Rough figures, taken from calculations and perturbed at random.

In the case of the hafnium–vacancy complex (HfAl–VN) in w-AlN, the double donor level (+2/+1) above Ev from approximate r²SCAN is 2.14 eV.
For the double donor level (+2/+1) above Ev of the nitrogen–vacancy complex (NO–VO) in Si2N2O (Cmc2_1, no. 36), approximate PBE0 yields about 1.62 eV.
Turning to the carbon–magnesium complex (CP–MgIn) in cubic InP (F-43m, no. 216) (remark: the host may rearrange around C_P–Mg_In(+2)), the approximate HSE06 transition level (+2/−1) above Ev amounts to about -0.29 eV.
For S on C's site next to Si on C's site in C (Fd-3m), the approximate r²SCAN donor level (+1/0) above Ev is about 2.39 eV.
Our approximate r²SCAN estimate of the transition level (0/−2) above Ev for the scandium–hydrogen complex (Sc(Si)–H(i)) in 4H-SiC is 2.37 eV.
Approximate r²SCAN | the carbon–vacancy complex (CAs–VAl) in zinc-blende AlAs (F-43m, no. 216) (remark: C_As–v_Al can rearrange into a lower defect) | triple acceptor level (−2/−3) above Ev | 0.70 eV
The double acceptor level (−1/−2) above Ev that approximate r²SCAN assigns to the beryllium–beryllium complex (BeSi–BeSi) in 4H-SiC (P6_3mc, no. 186) (remark: Be_Si–Be_Si can rearrange into a lower defect) is about 0.86 eV.
For a system consisting of the yttrium–vacancy complex (YHf–VO) in zircon-type HfSiO4, the approximate HSE06 transition level (+1/−1) above Ev is 4.0 eV.
For a system consisting of the aluminum–oxygen complex (Al(Ga)–O(i)) in β-Ga2O3 (remark: the host may rearrange around Al_Ga–O_i(+2)), the approximate PBE0 double donor level (+2/+1) above Ev is 0.74 eV.
Modelling B on Si's site next to interstitial Li in alpha-quartz SiO2 (P3221) (remark: the host may rearrange around B_Si–Li_i(-2); some electrons of B_Si–Li_i(-2) may be the host's own; B_Si–Li_i(-2) may not be converged) with approximate r²SCAN, one finds that the transition level (0/−2) above Ev is about 6.9 eV.
Going by approximate r²SCAN, the acceptor level (0/−1) above Ev for the carbon–hydrogen complex (C(O)–H(i)) in corundum (Al2O3) should be about 3.1 eV.
